Rough figures, taken from calculations and perturbed at random

We ran approximate DFT-HSE06 on a Mo-for-In substitution (MoIn) in bixbyite indium oxide and found that its transition level above valence band (+3/+2) is 1.36 eV.
When the Be-vacancy pair (BeB–VN) in c-boron nitride is calculated with approximate DFT-HSE06, the transition level above valence band (+2/+1) is 1.32 eV.
When Si on Al's site next to interstitial H in rhombohedral LaAlO3 in R-3c is calculated with approximate DFT-HSE06 (remark: Si_Al–H_i(+2) is lower with its parts further apart), the binding energy (positive if they attract) (Si_Al(+1) + H_i(+1) → Si_Al–H_i(+2)) is -0.73 eV.
We ran approximate DFT-r2SCAN on the As–vacancy pair moving on the P sublattice in cubic indium phosphide in F4̄3m (zinc-blende, q = -1) and found that its migration barrier (in all three dimensions) is 1.93 eV.
We ran approximate DFT-HSE06 on the As-O pair (As_Si–Oᵢ) in α-quartz silica in P3₂21 and found that its binding energy (positive if they attract) (As_Si(+1) + O_i(0) → As_Si–O_i(+1)) is 0.1 eV.
When Hf on Ge's site next to Y on Ge's site in α-quartz GeO2 in P3121 is calculated with approximate DFT-HSE06 (remark: the host may rearrange around Hf_Ge–Y_Ge(+1); a lower state of Hf_Ge–Y_Ge(+1) may be missing; Y_Ge can rearrange into a lower defect; the host may rearrange around Y_Ge(+1)), the binding energy (positive if they attract) (Hf_Ge(0) + Y_Ge(+1) → Hf_Ge–Y_Ge(+1)) is 0.27 eV.
When the Zn-Zn pair (ZnAl–ZnAl) in α-alumina in R3̄c is calculated with approximate DFT-HSE06, the binding energy (positive if they attract) (Zn_Al(-1) + Zn_Al(0) → Zn_Al–Zn_Al(-1)) is 0.05 eV.
We ran approximate DFT-HSE06 on the Lu-Mg pair (LuHf–MgHf) in monoclinic hafnium oxide in P2₁/c and found that its binding energy (positive if they attract) (Fermi level at mid-gap) is -0.16 eV.
We ran approximate DFT-HSE06 on the Ga-Se pair (GaAs–SeAs) in zinc-blende gallium arsenide in F4̄3m and found that its binding energy (positive if they attract) (Ga_As(0) + Se_As(+1) → Ga_As–Se_As(+1)) is 0.19 eV.
When interstitial H in monoclinic ZrO2 in P21/c is calculated with approximate DFT-HSE06, the transition level above valence band (+1/-1) is 4.12 eV.
We ran approximate DFT-HSE06 on the Ga-Ga pair (GaZn–GaZn) in wurtzite zinc oxide and found that its binding energy (positive if they attract) (between neutral defects) is -0.35 eV.
When the Al-Al pair (AlSi–AlSi) in 3C-silicon carbide in F4̄3m is calculated with approximate DFT-HSE06 (remark: Al_Si(0) may not be converged), the binding energy (positive if they attract) (Fermi level at the valence band's top) is 0.07 eV.